Pd alloyed with La (T = 400 K); ML-DFT (r2SCAN); free energy of segregation to grain boundaries: -1.01 eV
Pt alloyed with V (T = 650 K); ML-DFT (r2SCAN); free energy of segregation to grain boundaries: 0.01 eV
Zn in Ni at 400 K; ML-DFT (r2SCAN); free energy of segregation to grain boundaries: -0.18 eV
Ir alloyed with Zn (T = 400 K); ML-DFT (r2SCAN); free energy of segregation to grain boundaries: -0.34 eV
Ag alloyed with Cl (T = 700 K); ML-DFT (r2SCAN); free energy of segregation to grain boundaries: -0.48 eV
Mo alloyed with Ru (T = 600 K); ML-DFT (r2SCAN); free energy of segregation to grain boundaries: -0.95 eV
I in Cu at 750 K; ML-DFT (r2SCAN); free energy of segregation to grain boundaries: -1.27 eV
Ru in Ir at 650 K; ML-DFT (r2SCAN); free energy of segregation to grain boundaries: -0.07 eV
Co alloyed with Cl (T = 850 K); ML-DFT (r2SCAN); free energy of segregation to grain boundaries: -1.21 eV
In in Au at 600 K; ML-DFT (r2SCAN); free energy of segregation to grain boundaries: -0.25 eV
In in Al at 450 K; ML-DFT (r2SCAN); free energy of segregation to grain boundaries: -0.52 eV
Cu alloyed with Li (T = 500 K); ML-DFT (r2SCAN); free energy of segregation to grain boundaries: -0.25 eV
S in Ru at 450 K; ML-DFT (r2SCAN); free energy of segregation to grain boundaries: -1.70 eV
Co alloyed with Mo (T = 600 K); ML-DFT (r2SCAN); free energy of segregation to grain boundaries: -0.28 eV
Pd alloyed with Re (T = 650 K); ML-DFT (r2SCAN); free energy of segregation to grain boundaries: -0.17 eV
Mo alloyed with V (T = 600 K); ML-DFT (r2SCAN); free energy of segregation to grain boundaries: -0.02 eV
Ag alloyed with Tl (T = 400 K); ML-DFT (r2SCAN); free energy of segregation to grain boundaries: -0.28 eV
Au alloyed with B (T = 400 K); ML-DFT (r2SCAN); free energy of segregation to grain boundaries: -0.29 eV
Mo alloyed with Ca (T = 750 K); ML-DFT (r2SCAN); free energy of segregation to grain boundaries: -1.45 eV
S in Au at 650 K; ML-DFT (r2SCAN); free energy of segregation to grain boundaries: -0.66 eV
Ta alloyed with N (T = 750 K); ML-DFT (r2SCAN); free energy of segregation to grain boundaries: -1.25 eV
W alloyed with C (T = 800 K); ML-DFT (r2SCAN); free energy of segregation to grain boundaries: -2.80 eV
Ni alloyed with Tl (T = 900 K); ML-DFT (r2SCAN); free energy of segregation to grain boundaries: -0.96 eV
Hf in Pt at 850 K; ML-DFT (r2SCAN); free energy of segregation to grain boundaries: -0.02 eV